# A fitted model's guesses (not calculations)

## InGa2N3 (Cmc21), Zn on Ga's site
an ML model of the study of a defect (r2SCAN, against HSE06's band edges) results
remark: further charges may be stable
E<sub>f</sub>(defect) at E<sub>F</sub> = (E<sub>V</sub> + E<sub>C</sub>)/2 for the most favorable chemical potentials: 1.57 eV

## NaZnHP<sub>2</sub>O<sub>7</sub> (P-1, no. 2), vacancy on the Zn sublattice, at the allowed chemical potentials that minimize its formation energy
ML-r2SCAN with HSE06 band edges results
remark: further charges may be stable
formation energy with the Fermi level at midgap: 0.77 eV

## Sr5Ga6O14 (P21/c), Ba on Sr's site, in the growth that favours it most
ML-r2SCAN with HSE06 band edges results
remark: further charges may be stable
formation energy with the Fermi level at midgap: 0.16 eV

## GeAs<sub>4</sub>Te<sub>7</sub> (P-3m1, no. 164), In replacing As
an ML model of the study of a defect (r2SCAN+rVV10, against HSE06's band edges) results
remark: further charges may be stable
E<sub>f</sub>(defect) at E<sub>F</sub> = (E<sub>V</sub> + E<sub>C</sub>)/2 for the most favorable chemical potentials: 0.02 eV